Calculated results with some random noise added

When a complex of a carbon dopant on a phosphorus site and a tin dopant on an indium site in InP is calculated with approximate HSE06 hybrid DFT, the association energy (positive means attraction) for C_P′ + Sn_In^{•} -> (C_P–Sn_In)^{×} is 0.31 eV.
When a complex of a magnesium dopant on an aluminum site and an aluminum vacancy defect in rhombohedral perovskite AlLaO3 is calculated with approximate HSE06 hybrid DFT, the association energy (positive means attraction) for n-type limit, E_F = E_c is -0.55 eV.
When a complex of a sulfur substitutional and nickel at an interstitial site in Si is calculated with approximate HSE06 hybrid DFT, the association energy (positive means attraction) for S_Si^{×} + Ni_i^{×} -> (S_Si–Ni_i)^{×} is 0.53 eV.
When a complex of a lutetium dopant on a hafnium site and a silicon dopant on a hafnium site in monoclinic HfO2 (space group P21/c) is calculated with approximate HSE06 hybrid DFT, the association energy (positive means attraction) for Lu_Hf′ + Si_Hf^{•} -> (Lu_Hf–Si_Hf)^{×} is 1.07 eV.
We ran approximate HSE06 hybrid DFT on S on N's site next to S on N's site in BN (space group F-43m) and found that its association energy (positive means attraction) for S_N^{•} + S_N^{•} + 2 e⁻ -> (S_N–S_N)^{×} is 0.66 eV.
We ran approximate HSE06 hybrid DFT on a complex of a fluorine dopant on a sulfur site and a niobium dopant on a molybdenum site in 2H-MoS2 (space group P63/mmc) and found that its association energy (positive means attraction) for E_F = E_v + E_g/2 is 0.82 eV.
We ran approximate HSE06 hybrid DFT on a complex of a lanthanum dopant on an aluminum site and an aluminum vacancy defect in alpha-Al2O3 (space group R-3c) (remark: La_Al–v_Al(0) can rearrange into a lower defect; the host may rearrange around La_Al–v_Al(0); La_Al–v_Al can rearrange into a lower defect; v_Al can rearrange into a lower defect) and found that its association energy (positive means attraction) for neutral pair from neutral constituents is 2.59 eV.
We ran approximate HSE06 hybrid DFT on a complex of a boron dopant on a silicon site and a phosphorus dopant on a silicon site in β-Si3N4 and found that its association energy (positive means attraction) for p-type limit, E_F = E_v is 0.37 eV.